ML-DFT-r2SCAN gives Al2 O1 Rb2 S3 (space group P-1) an optical dielectric constant calculated with r2SCAN of 3.14.